{"formula": "intermetallic RhAuBi6", "sg": "R-3", "case": "Rh and Au on each other's sites, charge: 0", "xc": "ML-DFT-r2SCAN", "formation energy of a close antisite pair [eV]": 0.52}